* LiF(100)/NiSi$_{3}$P$_{4}$(100) interface: ML-r2SCAN+rVV10 interface dipole Δ -0.3 eV
* BeTe(110)/Al$_{2}$TiO$_{5}$(010) interface: ML-r2SCAN+rVV10 interface dipole Δ 0.3 eV
* LaInO$_{3}$(100)/La$_{2}$Zr$_{2}$O$_{7}$(110) interface: ML-r2SCAN+rVV10 interface dipole Δ 0.3 eV
* Ba$_{2}$ZrO$_{4}$(001)/HfSiO$_{4}$(110) interface: ML-r2SCAN+rVV10 interface dipole Δ -2.7 eV
* Zr$_{2}$N$_{2}$S(0001)/cubic GeTe(111) interface: ML-r2SCAN+rVV10 interface dipole Δ -0.2 eV
* Im-3m Ta(110) on Pnma BaCeO3(010): ML-r2SCAN+rVV10 interface dipole Δ 3.1 eV
* NdSF(001)/CuInS$_{2}$(101) interface: ML-r2SCAN+rVV10 interface dipole Δ -0.3 eV
* CaHBr(001)/BaSrTi$_{2}$O$_{6}$(100) [perovskite (110)] interface: ML-r2SCAN+rVV10 interface dipole Δ -0.1 eV
* PrMg$_{2}$(110)/CuGaS$_{2}$(101) interface: ML-r2SCAN+rVV10 interface dipole Δ -1.4 eV
* La$_{2}$Hf$_{2}$O$_{7}$(110)/Xe(111) interface: ML-r2SCAN+rVV10 interface dipole Δ 0.3 eV
* TiB(001)/InN(11$\bar{2}$0) interface: ML-r2SCAN+rVV10 interface dipole Δ -0.6 eV
* Fm-3m NaBr(100) on Cm InGa3N4(010) [wurtzite (11-20)]: ML-r2SCAN+rVV10 interface dipole Δ -1.0 eV
* cubic CdSe(110)/RbLuO$_{2}$(0001) interface: ML-r2SCAN+rVV10 interface dipole Δ 2.7 eV
* BaSe(100)/CdP$_{2}$(010) interface: ML-r2SCAN+rVV10 interface dipole Δ -1.2 eV
* AlAs(110)/CuInTe$_{2}$(103) interface: ML-r2SCAN+rVV10 interface dipole Δ 0.0 eV
* CeO$_{2}$(111)/In$_{4}$Sn$_{3}$O$_{12}$(01$\bar{1}$) interface: ML-r2SCAN+rVV10 interface dipole Δ -0.6 eV